Predictions of a model fitted to DFT for possibly hypothetical materials

ML-DFT-HSE06 predicts that Li2Ca3NiO6 (C2/m) has a predicted bandgap energy of 2.89 eV.